* Zr3Ca2Ba2O8Se2 (No. 139), (111) surface: ML-r²SCAN ionization potential 3.96 eV
* SnCdBaO4 (No. 40), (110) surface: ML-r²SCAN ionization potential 5.66 eV
* AlAsSe3 (No. 12), (40-1) surface: ML-r2SCAN+D4 ionization potential 5.64 eV
* Cs3Sb (No. 225), (111) surface: ML-r²SCAN ionization potential 1.66 eV
* Cs3HgGeTe4Au3S2 (No. 2), (001) surface: ML-r2SCAN+rVV10 ionization potential 4.35 eV
* SrLaCaTaO6 (Pc), (010) surface: ML-r²SCAN ionization potential 5.68 eV
* SrSb2O6 (No. 162), (0001) surface: ML-r2SCAN+U ionization potential 5.11 eV
* Sn6GeF16 (C2/c), (010) surface: ML-r2SCAN+rVV10 ionization potential 6.66 eV
* K4In2O5 (P21/c), (100) surface: ML-r²SCAN ionization potential 3.66 eV
* LiTiNbO5 (I4/m), (231) surface: ML-r²SCAN ionization potential 7.12 eV
* SrSb2Te4 (No. 122), (100) surface: ML-r²SCAN ionization potential 4.92 eV
* SnSr6Br2N3F3 (No. 194), (10-11) surface: ML-r²SCAN ionization potential 3.07 eV
* K18SrCa2Br24 (I-4), (102) surface: ML-r2SCAN+rVV10 ionization potential 5.85 eV
* Bi2K8Te (No. 71), (101) surface: ML-r2SCAN+rVV10 ionization potential 2.18 eV
* KAt (No. 221), (110) surface: ML-r2SCAN+rVV10 ionization potential 5.14 eV
* BaSrGe (No. 194), (10-10) surface: ML-r²SCAN ionization potential 1.95 eV
* C6H4PbS2 (No. 14), (110) surface: ML-r2SCAN+rVV10 ionization potential 4.94 eV
* Sc2Bi2TeSe5 (No. 2), (10-1) surface: ML-r2SCAN+rVV10 ionization potential 5.32 eV
* SrRbBr3 (No. 63), (130) surface: ML-r²SCAN ionization potential 6.19 eV
* AgCu2NbTe4 (P-42m), (112) surface: ML-r²SCAN ionization potential 4.81 eV
* Rb4CeO4 (P-1), (1-11) surface: ML-r²SCAN ionization potential 2.49 eV
* titanite-type TaAlCaO5, (20-1) surface: ML-r²SCAN ionization potential 6.50 eV
* AlNaSi2O6 (No. 15), (110) surface: ML-r²SCAN ionization potential 7.62 eV
* Sn8SeS7 (R3), (3-1-21) surface: ML-r²SCAN ionization potential 4.97 eV